# Machine-learning estimates for materials that may not exist (not simulated directly)

With ML-r²SCAN, we obtain for the Ba1 In1 Mg4 Si4 (103) surface (space group P4/mmm) a work function of 3.7 eV.
Calculations on chlorine replacing fluorine (Cl_F) in β-aluminium fluoride with ML-HSE (remark: further charges may be stable) yield an E(1+/0) - E_VBM of 2.2 eV.
With an ML model of a dielectric-dependent hybrid + SOC, we obtain for a LaAlxSc1−xO3 (x = 0.5)/SrHfxSn1−xO3 (x = 0.25) heterostructure, pseudomorphic on SrTiO3(001) (remark: this method failed a lab check) a valence-band offset (LaAl0.5Sc0.5O3 minus SrHf0.25Sn0.75O3) of 0.6 eV.
Calculations on amorphous (Al2O3)0.48(Sc2O3)0.3(Y2O3)0.22 with an ML model of a learned potential yield a ρ_mass of 3.8 g cm⁻³.
Calculations on C9H7AgSbF4N7 (space group P21/m) with ML-r2SCAN+rVV10 yield an effective mass of a hole (m*_h) of 4 m_0.
With ML-r²SCAN, we obtain for a neutral nitrogen monovacancy (V_N) in N2 Sn1 Sr1 (space group R-3m) (N-rich conditions) a defect formation energy of 1.8 eV.
With ML-r²SCAN, we obtain for Ba2Bi (space group I4/mmm) a ρ(300 K) of 140 μΩ cm.
With ML-r2SCAN+U on a learned potential's paths, we obtain for F migration by the vacancy mechanism in NaGa3Al6Si6O21(BO3)3F (space group R3m) (charge: -1, path: the easiest) a barrier height for migration of 4.2 eV.
With ML-r²SCAN, we obtain for Cu2 La1 Zn10 (space group Fmmm) a Drude plasma energy ħΩ_p of 5.0 eV.
With ML-r2SCAN+rVV10, we obtain for amorphous Si30H41C29 at 2.251 g/cm³ (remark: a learned potential made the glass) a Young modulus of 143 GPa.
Calculations on an InxGa1−xAs (x = 0.75)/InxGa1−xAs (x = 0.875) heterostructure, pseudomorphic on InP(001) with ML-HSE06 + SOC (remark: this method failed a lab check) yield a conduction-band offset (In0.875Ga0.125As minus In0.75Ga0.25As) of 0.0 eV.
With ML-r²SCAN, we obtain for Bi4 Se7 Si1 (space group P-3m1) an ε(0) of 110.
With ML-r²SCAN, we obtain for the Ni–Si exchange defect in Ni8 Si2 V1 (space group Cmm2) (charge: 0) an energy cost of swapping two nearby atoms of 1.1 eV.
Calculations on a Pt3Ni gate on silica with ML-r²SCAN (remark: a learned potential made the glass; this method failed a lab check) yield a Φ_m,eff of 5.0 eV.
With ML-HSEsol, we obtain for Cs2 Ge1 Se3 (space group P2_1/c) an ε(0) of 8.
With ML-r²SCAN, we obtain for Br20 Ge1 Rb6 Sr2 Ti2 (space group P-6) a clamped-ion dielectric permittivity ε(∞) of 3.5.
With ML-r²SCAN, we obtain for the (100) surface of HfRu4Ga3 (space group Pmmm) a work function of 4.6 eV.
With ML-HSE, we obtain for lanthanum replacing barium (La_Ba) in Ba1 Bi2 O4 (space group C2/m) (remark: further charges may be stable) an E(1+/0) - E_VBM of 3.7 eV.
Calculations on Ba8 F1 Sb5 (space group I-4) with ML-r2SCAN+rVV10 yield an electron effective mass m* of 0.6 m_0.
Calculations on Fm-3m Ni(100) on Fm-3m KH(100) with ML-r2SCAN+rVV10 with HSE06 band edges (remark: this method failed a lab check) yield an electron Schottky barrier of 0.5 eV.
With ML-r2SCAN+rVV10, we obtain for the Sr–Cs exchange defect in Cs2 Se4 Sr1 Zn2 (space group C2/m) (charge: 0) an energy cost of swapping two nearby atoms of 1.7 eV.
Calculations on amorphous LuAsSe (atomic ratio Lu:As:Se = 26:41:33) with ML-r2SCAN with HSE06's shift (remark: a learned potential made the glass; this method failed a lab check) yield an estimated E_Tauc of 1.7 eV.
Calculations on amorphous Al49Hf29Zr22 oxide with ML-r²SCAN (remark: a learned potential made the glass) yield an ε(0) of 15.
Calculations on F7 Fr3 Pu1 (space group Cm) with ML-r2SCAN+U yield an electron effective mass m* of 41 m_0.